ML-r²SCAN gives a-Al2O3 with a W3Lu metal gate (remark: a learned potential made the glass) a W_sep (unrelaxed) of 3.1 J m-2.
ML-r²SCAN predicts that a-ZrO2 with a Sr3Rh metal gate (remark: a learned potential made the glass) has a W_sep (unrelaxed) of 2.7 J m-2.
ML-r²SCAN predicts that a-HfO2 with a Co3Rh metal gate (remark: a learned potential made the glass) has a W_sep (unrelaxed) of 1.9 J m-2.
ML-r²SCAN predicts that a-HfO2 with a Sc3V metal gate (remark: a learned potential made the glass) has a W_sep (unrelaxed) of 4.2 J m-2.
ML-r²SCAN gives W3Co on amorphous HfSiO4 (remark: a learned potential made the glass) a W_sep (unrelaxed) of 1.8 J m-2.
ML-r²SCAN gives a-HfO2 with a W3N metal gate (remark: a learned potential made the glass) a W_sep (unrelaxed) of 2.5 J m-2.
ML-r²SCAN gives a-ZrO2 with a Ta3Sc metal gate (remark: a learned potential made the glass) a W_sep (unrelaxed) of 4.2 J m-2.
ML-r²SCAN gives a-HfO2 with a crystalline NiTa metal gate (remark: a learned potential made the glass) a W_sep (unrelaxed) of 3.4 J m-2.